{"formula": "ZrTi5N5", "sg": "P1", "xc": "ML-DFT (r2SCAN)", "predicted energy band gap [eV]": 0.00}
{"formula": "PbLa2Ir4O12", "sg": "Amm2", "xc": "ML-hybrid DFT (HSE06)", "remark": "without LO-TO splitting", "top zone-centre optical mode [cm-1]": 711}
{"formula": "Y2Ni4CoB4", "sg": "C2/m", "xc": "ML-DFT (r2SCAN)", "room-temperature resistivity [μΩ-cm]": 45.8}
{"formula": "Sc4ZrTi2N8", "sg": "Immm", "xc": "ML-DFT (r2SCAN)", "formation energy per atom [eV atom⁻¹]": -1.93}
{"formula": "F in Pt at 900 K", "xc": "ML-DFT (r2SCAN)", "grain-boundary segregation free energy ΔG_seg [eV]": -0.57}
{"formula": "Co91B6Si3 glass", "xc": "ML-DFT (r2SCAN)", "remark": "a learned potential made the glass", "volumetric mass density [g/cm3]": 8.61}
{"formula": "Hf3Mg3Sc4O15", "sg": "Pm", "xc": "ML-DFT (r2SCAN)", "conduction-band effective mass [mₑ]": 2.13}
{"formula": "β-AlGa0.75In0.25O3/β-In0.5Al1.5O3 heterojunction, coherently strained to (−201)-oriented β-Al0.5Ga1.5O3", "xc": "an ML model of a dielectric-dependent hybrid with spin–orbit coupling", "remark": "this method failed a lab check", "valence band offset ΔE_v (positive if lower in β-Al1.5In0.5O3) [eV]": -0.02}
{"formula": "In2TeS2", "sg": "Cc", "xc": "ML-hybrid DFT (HSE06)", "optical dielectric constant": 6.48}
{"formula": "Ge(111)/PdTe2 interface", "xc": "ML-DFT (r2SCAN)", "interfacial energy σ [J m-2]": 0.43}
{"formula": "amorphous Sb14Ga12Ge12Se62", "xc": "an ML model of a learned potential", "volumetric mass density [g/cm3]": 4.67}
{"formula": "tetragonal Ba2SnO4(001)/tetragonal BaSrTi2O6(100) [perovskite (110)] interface", "xc": "ML-r2SCAN+rVV10 with HSE06 band edges", "valence band offset ΔE_v (positive if lower in BaSrTi2O6) [eV]": 0.69}